Machine-learning estimates, not calculations

{"formula": "Ba(110)/LaScO3(100)", "xc": "estimated r²SCAN+rVV10", "remark": "this method failed a lab check: a work of adhesion's change between two substrates", "work of separation (WoS) [J/m²]": 0.8}
{"formula": "Li(111) [Im-3m] deposited on SrNb4O6(001) [P4/mmm]", "xc": "estimated r²SCAN+rVV10", "work of interfacial separation [J/m²]": 1.8}
{"formula": "Co3O4(110) [Fd-3m] deposited on SiGe(110) [F-43m]", "xc": "estimated r²SCAN+rVV10", "work of interfacial separation [J/m²]": 2.7}
{"formula": "Au(001) on YF3(010) (β-YF3 structure)", "xc": "estimated r²SCAN+rVV10", "remark": "this method failed a lab check: a work of adhesion's change between two substrates", "work of separation (WoS) [J/m²]": 0.4}
{"formula": "AgCl(100) [Fm-3m] deposited on Cu2ZnSnSe4(001) [I-4]", "xc": "estimated r²SCAN+rVV10", "work of interfacial separation [J/m²]": 0.8}
{"formula": "PtSn2(111) [Fm-3m] deposited on MgBe2N2(0001) [P-3m1]", "xc": "estimated r²SCAN+rVV10", "remark": "this method failed a lab check: work of separation", "work of interfacial separation [J/m²]": 0.4}
{"formula": "YSi2(103) [I4_1/amd] deposited on FeAl3Si2(100) [Pbcn]", "xc": "estimated r²SCAN+rVV10", "work of interfacial separation [J/m²]": 1.7}
{"formula": "AlAs(100) [F-43m] deposited on ZnAl2Se4(001) [I-4]", "xc": "estimated r²SCAN+rVV10", "work of interfacial separation [J/m²]": 2.1}